Calculated results with some random noise added

formula & symmetry & case & theory & remark & result \\
\hline
monoclinic ZrO2 & - & yttrium on the zirconium site beside substitutional tantalum on the zirconium sublattice & approximate HSE06 & - & +1/0 thermodynamic level (from VBM) 0.14 eV \\
A-La2O3 & - & 1NN complex of the Sr_La substitutional defect with substitutional Y on the La site & approximate HSE06 & the host may rearrange around Sr_La–Y_La(+1) & position of the +1/0 level above the VBM 0.74 eV \\
ferroelectric orthorhombic HfO2 & - & one N atom in place of a host O atom in the first coordination shell of Ta substituting for Hf & approximate HSE06 & - & binding energy (positive if they attract) (N_O(-1) + Ta_Hf(+1) → N_O–Ta_Hf(0)) 0.52 eV \\
wurtzite GaN & - & complex of B at a Ga site and a Sc_Ga substitution & approximate HSE06 & - & binding energy (positive if they attract) (B_Ga(0) + Sc_Ga(0) → B_Ga–Sc_Ga(0)) 0.42 eV \\
β-Si3N4 & P63/m & vacant N site next to a H interstitial & approximate HSE06 & - & location of ε(-2/-3) above the valence band edge 6.17 eV \\
hexagonal BN & - & one Mg atom in place of a host B atom in the first coordination shell of B at a site normally held by N & approximate HSE06 & B_N–Mg_B(+3) may not be converged & ε(+3/+2) above the valence band maximum 1.17 eV \\
α-Al2O3 & - & single O interstitial and C at a site normally held by Al side by side & approximate HSE06 & - & -1/-3 ionization level above the VBM 5.49 eV \\
SiGe & F-43m & vanadium migration by the interstitial mechanism, ordered zinc-blende, charge 0, unpaired electrons: 1 & approximate r2SCAN & If the spin changes on the way, to 5 unpaired electrons, the barrier in r2SCAN could be as low as 0.89 eV; If the spin changes on the way, to 5 unpaired electrons, the barrier in HSE06 could be as low as 0.68 eV; If the spin changes on the way, to 3 unpaired electrons, the barrier in r2SCAN could be as low as 1.07 eV; If the spin changes on the way, to 3 unpaired electrons, the barrier in HSE06 could be as low as 0.86 eV & ΔEm for 3D migration 1.27 eV \\
4H-SiC & - & missing Si atom beside S on the C site & approximate HSE06 & S_C–v_Si can rearrange into a lower defect; v_Si can rearrange into a lower defect & binding energy of the +1 complex 3.29 eV \\
Hf0.5Zr0.5O2 in hafnia's polar orthorhombic form, with Hf and Zr in alternate (001) planes & - & nearest-neighbor pair of a Ta atom occupying a Hf site and La on the Zr site & approximate HSE06 & - & complex binding energy, La_Zr(0) + Ta_Hf(+1) → La_Zr–Ta_Hf(+1) 0.07 eV \\
β-Ga2O3 & - & N_O-N_O pair & approximate HSE06 & - & binding energy for N_O(-1) + N_O(-1) → N_O–N_O(-2) 0.02 eV \\
zinc-blende InP & - & C on the P site paired with a Sn atom occupying an In site & approximate HSE06 & - & energy lowering upon pairing, C_P(-1) + Sn_In(+1) → C_P–Sn_In(0) 0.69 eV \\
wurtzite AlN & - & Be-on-Al substitution next to the V_N defect & approximate HSE06 & - & transition level above valence band (+2/+1) 1.67 eV \\
diamond cubic Si & Fd-3m & sulfur in place of one silicon atom next to an extra, interstitial oxygen atom & approximate HSE06 & - & binding energy (positive if they attract) (S_Si(+2) + O_i(0) → S_Si–O_i(+2)) 0.4 eV \\
hafnon, HfSiO4 & - & F_O-V_O complex & approximate HSE06 & the host may rearrange around F_O(-1) & stabilization energy of the pair in F_O(-1) + v_O(0) → F_O–v_O(-1) 0.32 eV \\
fluorite CaF2 & - & substitutional Y on the Ca site and Y at a site normally held by Ca side by side & approximate HSE06 & the host may rearrange around Y_Ca–Y_Ca(0) & binding energy in the neutral charge state 0.8 eV \\